Machine-learning estimates, not calculations

Crystal & Symmetry & System & Functional & Result \\
\hline
4H-SiC & - & Mg in interstitial configuration with charge +2 & ML-predicted HSE06 & long-range migration barrier 2.46 eV \\
ZnTe & F-43m & Sb_Zn–V_Zn pair, q = +1, zinc-blende & estimated r2SCAN & long-range migration barrier 1.65 eV \\
BAs & F-43m & interstitial Si diffusion, zinc-blende, charge 0 & ML-estimated HSE06 & activation energy for migration 1.3 eV \\
ZrO2 & - & I_O–V_O pair, q = -1, monoclinic & ML-estimated r2SCAN & kinetic barrier to long-range diffusion 3.1 eV \\